# Neural-network predictions for materials that may not exist

C_O in magnesium tin oxide MgSn2O3 (space group Pnma) (growth conditions giving the lowest defect formation energy) was studied in ML-r²SCAN with HSE06 band edges (remark: further charges may be stable), where its defect formation energy with EF halfway between the VBM and CBM equals 4.0 eV.
Within ML-r²SCAN, SiO2/HfO2 (amorphous, oxide dipole layer with Ba/Yb = 75/25) (remark: a learned potential made the glass; this method failed a lab check; the HfO2 is largely crystalline) is found to have a Vth change of -1.16 V.
intermetallic ScNi (111) (space group Pm-3m) was studied in ML-r²SCAN, where its E_surf equals 1.7 J/m^2.
the cubic GaP(100)/SiC(110) [F-43m] interface was studied in ML-r²SCAN+rVV10 with HSE06 band edges, where its valence-band offset (GaP minus SiC) equals 0.8 eV.
Within ML-HSE06 with spin–orbit coupling, Si/Si0.375Ge0.625 on Ge0.875Sn0.125(001) (remark: this method failed a lab check) is found to have a valence-band offset (Si minus Si0.375Ge0.625) of -0.3 eV.
The (001) surface plane of magnesium iridium oxide Mg2Ir5O12 (space group P-1) was studied in ML-r²SCAN+rVV10, where its E_surf equals 1.1 J/m^2.
Within ML-r²SCAN, Ca8Sr4N6O3 (space group Amm2) is found to have a static k value of 23.
MgSrNaGeN3 (001) (space group C2/m) was studied in ML-r²SCAN, where its E_surf equals 1.0 J/m^2.
Within ML-r²SCAN, PdSr2TeO6 (31-1) (space group C2/m) (from the bulk band edges) is found to have an ionisation energy of 5.7 eV.
Within ML-r²SCAN, CuIrSiS4 (space group Imma) is found to have a bulk modulus K of 121 GPa.
amorphous Sn80Zn16Ga4 oxide was studied in ML-r²SCAN (remark: a learned potential made the glass), where its low-frequency dielectric constant equals 15.
Interstitial W in Mn2WS4 (space group I-42m) was studied in ML-r²SCAN+rVV10 with HSE06 band edges (remark: further charges may be stable), where its (+/0) thermodynamic transition level above the valence band edge equals 1.0 eV.
Within ML-r²SCAN, intermetallic Ti5Ga4Zn (space group P4/mmm) is found to have a formation energy from the elements of -0.5 eV atom⁻¹.
The (2-1-13) surface plane of silver bismuth tin oxide AgBiSn2O6 (space group R3) was studied in ML-r²SCAN+rVV10, where its E_surf equals 1.1 J/m^2.
intermetallic LiGaSn (space group F-43m) was studied in ML-r²SCAN, quasi-harmonic to first order, where its average linear CTE at room temperature (r2SCAN) equals 16 ×10⁻⁶ K⁻¹.
the erbium scandium copper silicide ErScCu2Si2 (space group P-3m1) was studied in ML-r²SCAN, where its rigidity modulus equals 73 GPa.